ML estimates for known or invented materials (not simulated directly):

With ML-DFT-r2SCAN, we obtain for a-Al$_2$O$_3$ with a ZrTi overlayer (remark: a learned potential made the glass) a work of separation W$_{sep}$ without relaxation of 3.97 J/m2.
With ML-DFT-r2SCAN, we obtain for a-HfO$_2$ with a CoIn overlayer (remark: a learned potential made the glass) a work of separation W$_{sep}$ without relaxation of 0.45 J/m2.